Crystal & Space group & System & Theory & Remark & Result \\
\hline
Tm3V15O40 & P-4b2 & - & ML-HSE06 & 4f levels left out & estimated bandgap 1.54 eV \\
glassy Ge$_{0.54}$Al$_{0.39}$Y$_{0.07}$O$_{1.16}$N$_{0.41}$ & - & - & an ML model of a learned potential & - & dens. 3.75 g/cm3 \\
V₄WMo₃ & Pmmm, No. 47 & - & ML-r²SCAN & - & ΔEf -0.12 eV per atom \\
Nb & P6₃/mmc, No. 194 & dilute In impurity & ML-r²SCAN+rVV10 & - & dissolution energy from the elemental solute -0.40 eV \\
CuAlSiTe₄ & I4̄, No. 82 & at 300 kelvin & ML-r²SCAN+rVV10 & - & lattice thermal conductivity κ_pure of isotopically pure material 6.0 W m⁻¹ K⁻¹ \\
NiPdP & P-62m & (11-21) surface & ML-r²SCAN & - & NH₃ adsorption energy (r2SCAN) -0.89 eV \\
a-Si₂₀.₆Ca₈.₁B₄.₄Hf₃.₇O₆₃.₂ & - & - & ML-r²SCAN+rVV10 & a learned potential made the glass & dens. 3.13 g/cm3 \\
Ca4Zn2Co3As4O20 & C2221 & - & ML-r²SCAN+U & - & me* 0.76 mₑ \\